Predictions of a model fitted to DFT for real and hypothetical materials (not calculations)

- Cu2Ni3Se8 [R-3m]: ML-r2SCAN+rVV10 estimated E_g 0.00 eV
- Ti5Nb5Bi6B [P4_2/mnm]: ML-r2SCAN estimated E_g 0.00 eV
- La6YIn2 [C2/m]: ML-r2SCAN estimated E_g 0.00 eV
- CuBi2PdO6 [P1]: ML-r2SCAN estimated E_g 0.47 eV